Ti4Ga5 (I4/mmm) / ML-DFT (r2SCAN) / unscreened Drude plasma frequency ħω_p 3.19 eV
NiTl2 (I4/mcm) / ML-DFT (r2SCAN) / stiffness coefficient c13 50 GPa
La4RhMgGe4 (C2/m) / ML-DFT (r2SCAN) / plasma frequency along the direction where it is highest 1.93 eV
TlY2Cl7 (Cmmm) / ML-r2SCAN+rVV10 / estimated minimum direct band gap with spin-orbit coupling 4.38 eV
TaVO5 (P4/nmm) / ML-DFT (r2SCAN) / c-axis electron effective mass 1.79 m_e
Zn3Co10Ir8Pt6 (R-3m) / ML-DFT (r2SCAN) / intensity reflection coefficient at 633 nm 69.0 %
ThSn2Se4 (P2/c), V_Se× center / ML-HSE06+D3 / change in total supercell magnetisation on introducing a vacancy 0.001 Bohr magnetons
YbYSbO2 (P422) / ML-DFT (r2SCAN) / Im ε_inter at ħω = 1.25 eV 1.23
Al2Zr(PO4)2 (P-3) / ML-hybrid DFT (HSE06) / estimated minimum direct band gap with spin-orbit coupling 4.10 eV
GdUIr2O8 (Imm2) / ML-r2SCAN+U / c-axis electron effective mass 6.2 m_e
MoTi2Mg (Pnnm) / ML-DFT (r2SCAN) / density of states at the Fermi level 0.85 per eV per atom
SrNi2O3 (Immm) / ML-PBE0 / estimated minimum vertical gap between the valence and conduction bands 4.06 eV
KTa3O8 (P-3) / ML-DFT (r2SCAN) / hole effective mass in the ab plane 4.4 m_e
Cu2Au2SiSe4 (I222) / ML-DFT (r2SCAN) / largest electromechanical coupling k_t² 0.60 %
VPdCuGa2 (P4/nmm) / ML-DFT (r2SCAN) / calculated density 8.45 g cm⁻³
Sr3VSe5 (Pnma) / ML-r2SCAN and PBEsol+U / sub-bandgap reflectance 0.210
Sr2As2Se5 (P6_1) / ML-r2SCAN + SOC / spin-splitting energy ΔE (VB) 11.17 meV
ordered K0.5Li0.5NH2SSr3 (C2/c) / ML-DFT (r2SCAN) / electronic band gap at the r2SCAN level without SOC 2.27 eV
PdTe(10-10) covered by BaMoO3(100) / ML-r2SCAN+rVV10 / contact potential difference -1.95 eV
Ti3IrMn (P21/m) / ML-DFT (r2SCAN) / energy of the lowest non-ferromagnetic order relative to the ferromagnetic state -9 meV per magnetic atom
Ta2Mn4MoRh2O18 (Cmcm) / ML-DFT (r2SCAN) / energy span of the magnon dispersion 82 meV
NbRuSb (F-43m), Se_Sb center, in the growth that favours it most / ML-r2SCAN with HSE06 band edges (remark: further charges may be stable) / formation energy at the VBM for charge state 0 1.33 eV
Na8ZrAs4 (Fd-3m) / ML-DFT (r2SCAN) / specific heat at constant volume at 298 K 0.536 kJ/(kg K)
Na4Ga3Ge3O12(AlH4) (P-43n) / ML-r2SCAN shifted to the HSE06 gap / n(589 nm) 1.58